ML estimates for possibly hypothetical materials (not first-principles results).

compound  space group  theory  remark  result
(21-31) BaC<sub>6</sub>Te surface  #161  ML-r2SCAN+rVV10  -  E<sub>surf</sub> 0.42 J/m2
Al<sub>2</sub>Sr<sub>2</sub>TlF<sub>11</sub>  #146  ML-r2SCAN meta-GGA  without LO-TO splitting  highest Γ-point phonon frequency 641 cm^-1
RuLaSrO<sub>4</sub>  #39  ML-r2SCAN+U  -  ΔE<sub>f</sub> -2.66 eV atom⁻¹
InSe(0001) [P6<sub>3</sub>/mmc]/NaN<sub>3</sub>(01-12) interface  -  ML-r2SCAN+rVV10 with HSE06 band edges  -  valence band lineup (InSe measured from NaN<sub>3</sub>) 0.33 eV